Calculated results with some random noise added

According to approximate HSE06, the Al_Si substitutional defect paired with one O atom in place of a host C atom at nearest-neighbour distance in 4H-SiC (P63mc) has a depth of the +1/0 level below the CBM of 0.46 eV.

According to approximate HSE06, the B_Si-B_Si complex in α-quartz SiO2 (P3221) has an energy of the -1/-2 transition below the conduction band bottom of 3.79 eV.

At the approximate HSE06 level, a F_O substitution paired with Sc replacing a Hf atom in monoclinic HfO2 shows a charge transition level (+1/0) below the conduction band minimum of 5.35 eV.